Crystal; Symmetry; Theory; Result
(103)-oriented NiLuP2 surface; I-4m2; ML-DFT-r2SCAN; adsorption energy of H by r2SCAN -0.46 eV
(110)-oriented CuLuGe surface; Pnma; ML-RPBE; adsorption energy of H by RPBE -0.59 eV
(101)-oriented Re2Si surface; Pnma; an ML model of the study of adsorption in HSE06+D4 (starting from r2SCAN's structures); adsorption energy of S by HSE06+D4 -2.49 eV
(013)-oriented IrLa2Ge3 surface; Fmmm; ML-RPBE; adsorption energy of H by RPBE -0.54 eV
(100)-oriented Al2Pt2Pd surface; Cmm2; ML-DFT-r2SCAN; adsorption energy of COOH by r2SCAN -1.14 eV
(010)-oriented Sc2MnSe2S2 surface; Cm; ML-RPBE; adsorption energy of H by RPBE 0.76 eV
(001)-oriented TlSi2Te2 surface; I4/mmm; ML-RPBE; adsorption energy of OH by RPBE 0.55 eV
(310)-oriented Fe2Zr3YGe2C2 surface; Ima2; an ML model of the study of adsorption in HSE06+D4 (starting from r2SCAN+rVV10's structures); adsorption energy of O by HSE06+D4 -2.52 eV